Machine-learning estimates for real and hypothetical materials (not calculations)

ML-HSE06+SOC gives In0.125Al0.5625Ga0.3125Sb/In0.5625Al0.125Ga0.3125As0.25Sb0.75 on InAs(001) (remark: this method failed a lab check) a conduction-band offset (second layer minus the first layer) of -0.71 eV. ML-HSE06+SOC predicts that In0.1875Ga0.8125P0.625Sb0.375/Al0.25Ga0.75As0.625P0.375 on GaAs(001) (remark: this method failed a lab check) has a conduction-band offset (second layer minus the first layer) of -0.01 eV. ML-HSE06+SOC predicts that InGaP (37.5% In)/In0.125Al0.875As0.625Sb0.375 on Ge(110) (remark: this method failed a lab check) has a conduction-band offset (second layer minus the first layer) of -0.25 eV. ML-HSE06+SOC predicts that AlAs0.5Sb0.5/Zn0.875Cd0.125Se0.9375Te0.0625 on InP(001) (remark: this method failed a lab check) has a conduction-band offset (second layer minus the first layer) of -0.53 eV. ML-HSE06+SOC predicts that In0.25Ga0.75As0.6875Sb0.3125/ZnSe on InP(001) (remark: this method failed a lab check) has a conduction-band offset (second layer minus the first layer) of 0.34 eV. ML-HSE06+SOC predicts that InAsSb (12.5% Sb)/AlGaSb (87.5% Al) on CdSe(001) (remark: this method failed a lab check) has a conduction-band offset (second layer minus the first layer) of 1.35 eV. ML-HSE06+SOC predicts that ZnCdSe (25% Zn)/InAsP (81.25% P) on Cd0.125Mg0.875Se(110) (remark: this method failed a lab check) has a conduction-band offset (second layer minus the first layer) of 0.02 eV. ML-HSE06+SOC predicts that AlSb/InAlP (75% In) on In0.875Al0.125As(001) (remark: this method failed a lab check) has a conduction-band offset (second layer minus the first layer) of -0.56 eV. ML-HSE06+SOC gives CdSTe (75% Te)/MgSTe (87.5% Te) on CdS0.25Te0.75(001) (remark: this method failed a lab check) a conduction-band offset (second layer minus the first layer) of 1.19 eV. ML-HSE06+SOC gives GaAsSb (31.25% Sb)/InAlAs (31.25% In) on GaAs(001) (remark: this method failed a lab check) a conduction-band offset (second layer minus the first layer) of 0.13 eV. ML-HSE06+SOC predicts that GeSn (12.5% Sn)/SiGe (3.125% Ge) on Ge(001) (remark: this method failed a lab check) has a conduction-band offset (second layer minus the first layer) of -0.68 eV. ML-HSE06+SOC predicts that In0.125Al0.8125Ga0.0625N/ZnO on ZnO(0001) (remark: this method failed a lab check) has a conduction-band offset (second layer minus the first layer) of -0.94 eV. ML-HSE06+SOC gives In0.1875Ga0.8125As0.6875Sb0.3125/InGaAs (31.25% In) on InP(001) (remark: this method failed a lab check) a conduction-band offset (second layer minus the first layer) of -0.20 eV. ML-HSE06+SOC predicts that CdSeTe (93.75% Te)/CdTe on CdTe(110) (remark: this method failed a lab check) has a conduction-band offset (second layer minus the first layer) of 0.10 eV. ML-HSE06+SOC predicts that AlGaAs (50% Al)/AlAs on InP(001) (remark: this method failed a lab check) has a conduction-band offset (second layer minus the first layer) of -0.11 eV. ML-HSE06+SOC predicts that InAsP (25% P)/In0.1875Ga0.8125As0.3125P0.6875 on GaAs(001) (remark: this method failed a lab check) has a conduction-band offset (second layer minus the first layer) of 0.68 eV.